Within ML-r²SCAN with HSE06 band edges, Pt2Si on AlN(10-10) (remark: this method failed a lab check) is found to have a φBn of 2.6 eV.
Within ML-HSE, Li3AgAs4Se8 [P-6m2] is found to have a predicted E_gap of 0.7 eV.
the Nb(110)–single-layer HfS2 interface was studied in ML-r²SCAN+rVV10 with HSE06 band edges (remark: this method failed a lab check), where its φBn equals 0.4 eV.
Within ML-r²SCAN+rVV10, the MgO2H2(0001)/MgF2(101) interface (remark: this method failed a lab check) is found to have a separation work of 0.3 J/m2.
a-(In2O3)0.515(TeO2)0.288(SnO2)0.197 was studied in ML-r²SCAN+rVV10 (remark: a learned potential made the glass), where its mass density equals 6.5 g/cm^3.
An As-on-Ge antisite defect (AsGe) in As2GeZn [No. 122] was studied in ML-r²SCAN+rVV10 with HSE06 band edges (remark: further charges may be stable), where its (+/0) thermodynamic transition level above the valence band edge equals 0.8 eV.
Within ML-GGA-PBEsol, the (05-54) facet of IrPt3 [No. 166] is found to have a surface energy γ of 2.1 J/m2.
the Na2O(110)/NiCl2(0001) interface was studied in ML-r²SCAN+rVV10 (remark: this method failed a lab check), where its separation work equals 0.4 J/m2.
Within ML-r²SCAN, BN4PSn [No. 146] (remark: without LO-TO splitting) is found to have a top zone-centre optical mode of 1336 cm^-1.
a-(Al2O3)0.77(HfO2)0.23 was studied in ML-r²SCAN (remark: a learned potential made the glass), where its static dielectric constant equals 10.
A F dopant on a S site (FS) in cubic OSZr was studied in ML-DD-RSH-CAM (remark: further charges may be stable), where its (+/0) thermodynamic transition level above the valence band edge equals 3.8 eV.
BiH2O2Se2Y [No. 99] was studied in ML-r²SCAN, where its static k value equals 45.
Within ML-r²SCAN+rVV10, P15S [No. 2] is found to have an effective mass of holes of 1.6 m₀.
B3GdO6 [No. 12] was studied in ML-r²SCAN (remark: without LO-TO splitting), where its top zone-centre optical mode equals 1475 cm^-1.
Within ML-r²SCAN+rVV10, amorphous B70Mg20Al10 oxynitride with 11% N (remark: a learned potential made the glass) is found to have a modulus of elasticity in tension of 65 GPa.
Within ML-HSE06 + SOC, InP/In0.4375Al0.4375Ga0.125As grown on GaSb(001) (remark: this method failed a lab check) is found to have a conduction band lineup (In0.4375Al0.4375Ga0.125As measured from InP) of 0.1 eV.